ML-r²SCAN gives crystalline HfW on amorphous Al2O3 (remark: a learned potential made the glass) an unrelaxed Wad of 3.88 J/m².

ML-r²SCAN predicts that Mn in dilute solid solution in titanium (Ti) (space group P6_3/mmc, #194) has a solution enthalpy referenced to the pure solute element of 0.12 eV.

ML-r²SCAN+U gives CaLuGeFeO6 (space group P2_1, #4) a G of 99 GPa.

ML-GGA-PBEsol gives SrBi (space group Fm-3m, #225) a G of 11.7 GPa.